Estimates for ideal, clean interfaces

Compound  Theory  Remark  Work of separation W_sep [J/m2]
BaMg2As2 (10-11) (P-3m1)/LuNiSb (100) (F-43m)  ML-estimated r²SCAN+rVV10  -  1.17
Tc (10-10) (P6_3/mmc)/ZrGe (110) (Pnma)  ML-estimated r²SCAN+rVV10  -  3.67
R-3c LaAlO3(11-20) on C2/c Ta2O5(100)  ML-estimated r²SCAN+rVV10  -  1.32
ScNi2 (111) (Fd-3m)/Li3As (0001) (P6_3/mmc)  ML-estimated r²SCAN+rVV10  this method failed a lab check: work of separation  1.71
NiS (11-20) (R3m)/BaSnO3 (100) (Pm-3m)  ML-estimated r²SCAN+rVV10  this method failed a lab check: work of separation  0.86
Pnma Ni3B(001) on Pnma ZrPtGe(001)  ML-estimated r²SCAN+rVV10  -  3.9
SrTl (110) (Pm-3m)/Sc2C (10-10) (P-3m1)  ML-estimated r²SCAN+rVV10  -  1.6
MgB2 (10-10) (P6/mmm)/Ag2F (10-10) (P-3m1)  ML-estimated r²SCAN+rVV10  -  2.95